Machine-learning estimates, not calculations

ZnSnSb2(100) covered by TaB2(10-12) was studied in estimated r2SCAN+rVV10 (remark: this method failed a lab check: work of separation), where its ideal work of separation (W_sep) equals 1.88 J m-2.
Within estimated r2SCAN+rVV10, K(110) deposited on HfSiO4(101) (zircon structure) (remark: this method failed a lab check: a work of adhesion's change between two substrates) is found to have a separation work of 0.92 J m-2.